Properties predicted by machine learning for known or invented materials (not simulated directly):

Compound & Space group & Theory & Remark & Result \\
\hline
Pa2Ga3Co2Ge3C & Immm & ML-r²SCAN & - & spectral width of the hyperbolic regime 0.000 eV \\
Hf$_4$GaP & P4/mcc, tetragonal & ML-r²SCAN & - & interband part of Im ε(ω) at a photon energy of 2 eV 18.7 \\
Sr$_3$PtSn$_3$ & Imm2, orthorhombic & ML-r²SCAN & - & DOS at E$_F$ 0.466 per eV per atom \\
Ga$_3$Zr$_4$Zn & P4$_2$/mnm, tetragonal & ML-r²SCAN & - & longitudinal sound velocity 5.34 km s⁻¹ \\
WSnOS3 & P-6m2 & ML-r²SCAN+rVV10 and r²SCAN & - & combined IR intensity of all vibrational modes 1438 km/mol \\
C$_{15}$H$_{10}$BBrF$_2$As$_2$ & P$\bar{1}$, triclinic & ML-r²SCAN+SOC & - & spin-splitting coefficient α for conduction electrons 0.0000 eV Å \\
Zr$_2$Pt$_3$Cr$_4$ & C2/m, monoclinic & ML-r²SCAN & - & interband part of Im ε(ω) at a photon energy of 2 eV 23.1 \\
glassy Te-Ta-O (cation ratio Te:Ta = 73:27) & - & ML-r²SCAN+rVV10 & a learned potential made the glass & average cation coordination number 4.49 \\